{"compound": "GaZnGeAsO3", "space_group": "Pc", "system": "T/K = 300", "method": "ML-r2SCAN", "upper cut-off frequency enclosing 90% of the integrated spectral thermal conductivity κ(ω) [cm⁻¹]": 118}
{"compound": "SrAsO2F", "space_group": "P21/m", "system": "T/K = 300", "method": "ML-r2SCAN", "upper cut-off frequency enclosing 90% of the integrated spectral thermal conductivity κ(ω) [cm⁻¹]": 226}
{"compound": "AgFrF3", "space_group": "Pmn21", "system": "T/K = 300", "method": "ML-r2SCAN", "upper cut-off frequency enclosing 90% of the integrated spectral thermal conductivity κ(ω) [cm⁻¹]": 197}
{"compound": "WBa4N4Cl2", "space_group": "P21/m", "system": "T/K = 300", "method": "ML-r2SCAN+rVV10", "upper cut-off frequency enclosing 90% of the integrated spectral thermal conductivity κ(ω) [cm⁻¹]": 130}
{"compound": "Ca4P6N12Se", "space_group": "I-43m", "system": "T/K = 300", "method": "ML-r2SCAN", "upper cut-off frequency enclosing 90% of the integrated spectral thermal conductivity κ(ω) [cm⁻¹]": 457}
{"compound": "SeO2F2", "space_group": "Cmcm", "system": "T/K = 300", "method": "ML-r2SCAN+rVV10", "upper cut-off frequency enclosing 90% of the integrated spectral thermal conductivity κ(ω) [cm⁻¹]": 287}
{"compound": "Ga4Mn3As5Se12O11", "space_group": "P21/c", "system": "T/K = 300", "method": "ML-r2SCAN+U", "upper cut-off frequency enclosing 90% of the integrated spectral thermal conductivity κ(ω) [cm⁻¹]": 104}
{"compound": "Sn2Pr2O7", "space_group": "Fd-3m", "system": "T/K = 300", "method": "ML-r2SCAN", "upper cut-off frequency enclosing 90% of the integrated spectral thermal conductivity κ(ω) [cm⁻¹]": 161}
{"compound": "MgSm2PtO5", "space_group": "P4/mbm", "system": "at 300 K", "method": "ML-r2SCAN", "upper cut-off frequency enclosing 90% of the integrated spectral thermal conductivity κ(ω) [cm⁻¹]": 259}
{"compound": "Cs2GeTh4S10", "space_group": "Ima2", "system": "at 300 K", "method": "ML-r2SCAN+rVV10", "upper cut-off frequency enclosing 90% of the integrated spectral thermal conductivity κ(ω) [cm⁻¹]": 85}
{"compound": "WTiZnSr3O9", "space_group": "P63mc", "system": "T/K = 300", "method": "ML-r2SCAN", "upper cut-off frequency enclosing 90% of the integrated spectral thermal conductivity κ(ω) [cm⁻¹]": 337}
{"compound": "Bi8Mn2O6F17", "space_group": "Cmmm", "system": "T/K = 300", "method": "ML-r2SCAN+U", "upper cut-off frequency enclosing 90% of the integrated spectral thermal conductivity κ(ω) [cm⁻¹]": 215}